Surrogate-model predictions

Q: What does surrogate r²SCAN+rVV10 give for R-3c TeO3(01-12) on P-421m AgYTe2(001)?
A: The work of separation W_sep is 2.1 J/m2.

Q: What does surrogate r²SCAN+rVV10 give for tetragonal Sn(110) grown on tetragonal AlInAs2(100) [zincblende (110)] (remark: this method failed a lab check: work of separation)?
A: The work of separation W_sep is 0.9 J/m2.

Task: estimate the surrogate r²SCAN+rVV10 result for rhombohedral PrAlO3(01-12) grown on cubic Si(110).
Answer: work of separation W_sep 1.7 J/m2

Q: What does surrogate r²SCAN+rVV10 give for hexagonal TaS2(0001) grown on rhombohedral Bi(0001)?
A: The work of separation W_sep is 0.5 J/m2.

Q: What does surrogate r²SCAN+rVV10 give for Pt3Sn(111) on RuO2(100) (rutile structure) (remark: this method has passed no lab check, and failed one on pairs that react)?
A: The work of separation W_sep is 1.5 J/m2.

Q: What does surrogate r²SCAN+rVV10 give for Pd(001) on Hf-terminated SrHfO3(010) (orthorhombic perovskite structure) (remark: this method failed a lab check: a work of adhesion's change between two substrates)?
A: The work of separation W_sep is 1.5 J/m2.

Q: What does surrogate r²SCAN+rVV10 give for hexagonal NbAu2(10-10) grown on fcc Co(111)?
A: The work of separation W_sep is 4.7 J/m2.

Q: What does surrogate r²SCAN+rVV10 give for Pm-3n Mo3Ge(100) on Fm-3m PbF2(111) (remark: this method failed a lab check: work of separation)?
A: The work of separation W_sep is 1.3 J/m2.

Task: estimate the surrogate r²SCAN+rVV10 result for Pm-3n Nb3Sn(100) on P4/mmm Sr2Nb5O9(001).
Answer: work of separation W_sep 1.9 J/m2

Q: What does surrogate r²SCAN+rVV10 give for P-3m1 Ta2C(10-10) on Fd-3m LaNi2(100)?
A: The work of separation W_sep is 4.3 J/m2.

Q: What does surrogate r²SCAN+rVV10 give for orthorhombic ScAlN2(010) [wurtzite (10-10)] grown on rhombohedral AlF3(10-14)?
A: The work of separation W_sep is 2.3 J/m2.

Task: estimate the surrogate r²SCAN+rVV10 result for trigonal Ta2C(01-11) grown on cubic AuZn(110).
Answer: work of separation W_sep 2.8 J/m2

Task: estimate the surrogate r²SCAN+rVV10 result for hexagonal ZrB2(0001) grown on cubic ScPt3(111).
Answer: work of separation W_sep 5 J/m2

Q: What does surrogate r²SCAN+rVV10 give for fcc Pd(100) grown on NaCl-type TbTe(100)?
A: The work of separation W_sep is 2.9 J/m2.

Q: What does surrogate r²SCAN+rVV10 give for tetragonal Cr5B3(101) grown on orthorhombic Zr3AlN(001)?
A: The work of separation W_sep is 4.4 J/m2.

Task: estimate the surrogate r²SCAN+rVV10 result for Ni(001) on TaSi2(10−11) (C40 structure) (remark: this method has passed no lab check, and failed one on pairs that react).
Answer: work of separation W_sep 4.7 J/m2

Q: What does surrogate r²SCAN+rVV10 give for Pu2C3-type Y2C3(110) grown on tetragonal TaMoN(001)?
A: The work of separation W_sep is 1.8 J/m2.

Task: estimate the surrogate r²SCAN+rVV10 result for L12 Ni3Si(110) grown on tetragonal TaO2(100).
Answer: work of separation W_sep 2.1 J/m2

Q: What does surrogate r²SCAN+rVV10 give for cubic RbCl(100) grown on orthorhombic AlTaO4(010)?
A: The work of separation W_sep is 0.9 J/m2.

Q: What does surrogate r²SCAN+rVV10 give for rhombohedral SrCN2(11-20) grown on rhombohedral MoS2(0001)?
A: The work of separation W_sep is 0.4 J/m2.

Q: What does surrogate r²SCAN+rVV10 give for Rh(001) on Y2Si2O7(110) (thortveitite structure) (remark: this method failed a lab check: a work of adhesion's change between two substrates)?
A: The work of separation W_sep is 1.3 J/m2.

Q: What does surrogate r²SCAN+rVV10 give for Pm-3m TiIr3(110) on R-3m CaCN2(11-20) (remark: this method failed a lab check: work of separation)?
A: The work of separation W_sep is 1.2 J/m2.

Q: What does surrogate r²SCAN+rVV10 give for tetragonal Nb5Te4(110) grown on rhombohedral Bi2Te2Se(0001) (remark: this method failed a lab check: work of separation)?
A: The work of separation W_sep is 0.3 J/m2.

Q: What does surrogate r²SCAN+rVV10 give for orthorhombic YCuS2(100) grown on hexagonal WS2(0001)?
A: The work of separation W_sep is 0.2 J/m2.